Estimated by a model fitted to DFT

With ML-HSE06 hybrid DFT, we obtain for a Li–Mg defect pair (Li_La–Mg_Al) in rhombohedral LaAlO₃ a binding energy (positive if they attract) (between neutral defects) of 0.91 eV. With surrogate HSE06 hybrid DFT, we obtain for a C–Mg defect pair (C_N–Mg_Si) in β-Si₃N₄ (P6₃/m) a binding energy (positive if they attract) (C_N(0) + Mg_Si(-2) → C_N–Mg_Si(-2)) of -0.33 eV. With ML-estimated HSE06 hybrid DFT, we obtain for a Na–Li defect pair (Na_Ce–Liᵢ) in ceria (CeO₂) a binding energy (positive if they attract) (Na_Ce(-3) + Li_i(+1) → Na_Ce–Li_i(-2)) of 1.05 eV. With ML-HSE06 hybrid DFT, we obtain for As on N's site next to N on O's site in Si2N2O (Cmc21) a binding energy (positive if they attract) (As_N(0) + N_O(0) → As_N–N_O(0)) of 0.45 eV. With ML-predicted HSE06 hybrid DFT, we obtain for a Mo–Si defect pair (Mo_Hf–Si_O) in monoclinic HfO₂ (P2₁/c) a binding energy (positive if they attract) (Fermi level at mid-gap) of 1.54 eV. With estimated HSE06 hybrid DFT, we obtain for a Ge–Hf defect pair (Ge_Ti–Hf_Ti) in rutile TiO₂ a binding energy (positive if they attract) (between neutral defects) of -0.07 eV. Calculations on Re on In's site next to S on P's site in zinc-blende InP (F-43m) with ML-predicted HSE06 hybrid DFT yield a binding energy (positive if they attract) (Re_In(0) + S_P(+1) → Re_In–S_P(+1)) of 0.27 eV. Calculations on an I–vacancy defect pair (I_C–v_C) in cubic diamond (C) with ML-estimated HSE06 hybrid DFT yield a binding energy (positive if they attract) (I_C(+1) + v_C(0) → I_C–v_C(+1)) of 10.25 eV. With estimated HSE06 hybrid DFT, we obtain for Fe on Si's site next to interstitial vanadium (V, which isn't a vacancy) in alpha-quartz SiO2 (P3221) a binding energy (positive if they attract) (Fe_Si(0) + vanadium_i(+2) → Fe_Si–vanadium_i(+2)) of 0.98 eV. With ML-HSE06 hybrid DFT, we obtain for a C–Li defect pair (Cᵢ–Liᵢ) in Si-I a binding energy (positive if they attract) (C_i(-1) + Li_i(+1) + e⁻ → C_i–Li_i(-1)) of 1.3 eV. With ML-estimated HSE06 hybrid DFT, we obtain for a F–Re defect pair (F_O–Re_Mg) in cubic MgO (Fm3̄m) a binding energy (positive if they attract) (F_O(+1) + Re_Mg(-1) → F_O–Re_Mg(0)) of 0.85 eV. Calculations on a B–Be defect pair (B_Mo–Be_Mo) in molybdenite (MoS₂) (P6₃/mmc) with ML-predicted HSE06 hybrid DFT yield a binding energy (positive if they attract) (B_Mo(-1) + Be_Mo(0) → B_Mo–Be_Mo(-1)) of 0.86 eV.